Learned estimates of DFT results for materials that may not exist (not first-principles results)

We ran ML-LDA on Cr3Si (space group P-6m2) and found that its formation enthalpy is -0.26 eV per atom.